Machine-learning estimates, not calculations

Crystal  Theory  Remark  Work of separation [J/m²]
Fm-3m Pt(110) on I4/mmm Mn2Au(001)  ML-estimated r2SCAN+rVV10  -  4.9
Pd(001)/PdSi(011)  ML-estimated r2SCAN+rVV10  this method has passed no lab check, and failed one on pairs that react  3.9
Y2C3(110) (I-43d)/ScAl3(110) (Pm-3m)  ML-estimated r2SCAN+rVV10  -  2.36
TiTc(110) (Pm-3m)/CdGeAs2(101) (I-42d)  ML-estimated r2SCAN+rVV10  this method failed a lab check: work of separation  2.62